Rough figures, taken from calculations and perturbed at random.

At the approximate r²SCAN level, the monovacancy formation energy for diffusion of the Pt(Cu)-V(Cu) complex in fcc copper (Fm-3m) is 1.44 eV.
The value we adopt for the approximate r²SCAN monovacancy formation energy of diffusion of the Cu(Ta)-V(Ta) complex in bcc tantalum (Im-3m) is about 3.43 eV.
As for Mg migration by the vacancy mechanism in Pt (Fm-3m, fcc, on Pt's site, paired with a vacancy of Pt), the monovacancy formation energy with approximate r²SCAN comes out at about 0.23 eV.
For diffusion of the Nb(Ti)-V(Ti) complex in hcp titanium (P63/mmc), the approximate r²SCAN monovacancy formation energy is 2.46 eV.
Approximate r²SCAN predicts the monovacancy formation energy for Mg migration by the vacancy mechanism in Al (Fm-3m, fcc, on Al's site, paired with a vacancy of Al) to be 0.4 eV.
Within approximate r²SCAN, the monovacancy formation energy for diffusion of the Nb(Cu)-V(Cu) complex in fcc copper (Fm-3m) comes to about 1.79 eV.
Applied to diffusion of the Pt(Cu)-V(Cu) complex in fcc copper (Fm-3m), approximate r²SCAN gives the monovacancy formation energy as about 1.3 eV.
Using approximate r²SCAN, we find that the monovacancy formation energy for diffusion of the Re(Au)-V(Au) complex in fcc gold (Fm-3m) is 0.4 eV.
The approximate r²SCAN value of the monovacancy formation energy for diffusion of the Ge(Ir)-V(Ir) complex in fcc iridium (Fm-3m) is 1.31 eV.
With the approximate r²SCAN functional, the monovacancy formation energy for diffusion of the W(Ti)-V(Ti) complex in hcp titanium (P63/mmc) works out to about 2.2 eV.
The predicted monovacancy formation energy for diffusion of the Ga(Ni)-V(Ni) complex in fcc nickel (Fm-3m), using approximate r²SCAN, is about 1.4 eV.
Here the monovacancy formation energy for diffusion of the Au(Ag)-V(Ag) complex in fcc silver (Fm-3m) is given by approximate r²SCAN as about 0.76 eV.
For the monovacancy formation energy for diffusion of the W(Nb)-V(Nb) complex in bcc niobium (Im-3m), the approximate r²SCAN value is about 2.45 eV.
We consider vanadium migration by the vacancy mechanism in Rh (Fm-3m, fcc, on Rh's site, paired with a vacancy of Rh), for which the approximate r²SCAN monovacancy formation energy is 1.5 eV.
[approximate r²SCAN] The monovacancy formation energy for diffusion of the Ge(Al)-V(Al) complex in fcc aluminum (Fm-3m) is about 0.58 eV.
Applied to diffusion of the Cr(Nb)-V(Nb) complex in bcc niobium (Im-3m), approximate r²SCAN gives the monovacancy formation energy as about 2.62 eV.
Q: What is the approximate r²SCAN monovacancy formation energy for Ga migration by the vacancy mechanism in Rh (Fm-3m, fcc, on Rh's site, paired with a vacancy of Rh)? A: 1.56 eV.
